Surrogate-model predictions for real and hypothetical materials (not simulated directly):

[ML-r2SCAN+rVV10] amorphous Si91Zn9 oxide (remark: a learned potential made the glass): formation energy relative to the pure elements = -2.9 eV per atom
[ML-r2SCAN+rVV10] amorphous Co56As31Hf13 oxide (remark: a learned potential made the glass): formation energy relative to the pure elements = -2.0 eV per atom
[ML-r2SCAN+rVV10] a-Si0.65Ca0.35O1.081N0.38 (remark: a learned potential made the glass): formation energy relative to the pure elements = -2.6 eV per atom
[ML-r2SCAN+rVV10] amorphous Hf67La27Si6 oxynitride with 43% N (remark: a learned potential made the glass): formation energy relative to the pure elements = -2.8 eV per atom
[ML-r2SCAN+rVV10] amorphous W94Al6 oxynitride with 33% N (remark: a learned potential made the glass): formation energy relative to the pure elements = -1.7 eV per atom
[ML-r2SCAN+rVV10] amorphous Zn61In31Ga8 oxide (remark: a learned potential made the glass): formation energy relative to the pure elements = -1.7 eV per atom
[ML-r2SCAN+rVV10] amorphous Si76H24 oxynitride with 70% N (remark: a learned potential made the glass): formation energy relative to the pure elements = -1.4 eV per atom
[ML-r2SCAN+rVV10] a-Al61As28N11 (3.019 g/cc) (remark: a learned potential made the glass): formation energy relative to the pure elements = -0.3 eV per atom
[ML-r2SCAN+rVV10] amorphous 79SiO2–21SrO (mol%) (remark: a learned potential made the glass): formation energy relative to the pure elements = -3.1 eV per atom
[ML-r2SCAN+rVV10] amorphous 77.5HfO2–17.8ZrO2–4.7Al2O3 (mol%) (remark: a learned potential made the glass): formation energy relative to the pure elements = -3.7 eV per atom
[ML-r²SCAN] Co60B25Cr15 metallic glass (remark: a learned potential made the glass): formation energy relative to the pure elements = 0.1 eV per atom
[ML-r2SCAN+rVV10] amorphous Si89Zr11 at 2.336 g/cm³ (remark: a learned potential made the glass): formation energy relative to the pure elements = 0.1 eV per atom
[ML-r2SCAN+rVV10] amorphous Co60Zn30In10 oxide (remark: a learned potential made the glass): formation energy relative to the pure elements = -1.6 eV per atom
[ML-r2SCAN+rVV10] amorphous Y60Zr31Pb9 oxide (remark: a learned potential made the glass): formation energy relative to the pure elements = -3.6 eV per atom
[ML-r2SCAN+rVV10] amorphous 58.7Al2O3–41.3SnO2 (mol%) (remark: a learned potential made the glass): formation energy relative to the pure elements = -2.7 eV per atom
[ML-r²SCAN] Ga69Co21Au7P3 metallic glass (remark: a learned potential made the glass): formation energy relative to the pure elements = 0.0 eV per atom
[ML-r2SCAN+rVV10] amorphous 60Ta2O5–33.6SiO2–6.4HfO2 (mol%) (remark: a learned potential made the glass): formation energy relative to the pure elements = -3.0 eV per atom
[ML-r²SCAN] a-N52Si26Nb22 (remark: a learned potential made the glass): formation energy relative to the pure elements = -1.1 eV per atom
[ML-r2SCAN+rVV10] amorphous 54.4B2O3–25.6HfO2–14.4SiO2–5.6P2O5 (mol%) (remark: a learned potential made the glass): formation energy relative to the pure elements = -2.8 eV per atom
[ML-r2SCAN+rVV10] a-ZrO1.53N0.313 (remark: a learned potential made the glass): formation energy relative to the pure elements = -3.3 eV per atom
[ML-r²SCAN] W75Mo17Nb5Zr3 metallic glass (remark: a learned potential made the glass): formation energy relative to the pure elements = 0.4 eV per atom
[ML-r2SCAN+rVV10] a-C56H27B17 (2.076 g/cc) (remark: a learned potential made the glass): formation energy relative to the pure elements = 0.3 eV per atom
[ML-r2SCAN+rVV10] amorphous 83ZnO–17SiO2 (mol%) (remark: a learned potential made the glass): formation energy relative to the pure elements = -1.9 eV per atom
[ML-r2SCAN+rVV10] amorphous 55.3GeO2–38.3PbO–6.4Al2O3 (mol%) (remark: a learned potential made the glass): formation energy relative to the pure elements = -1.8 eV per atom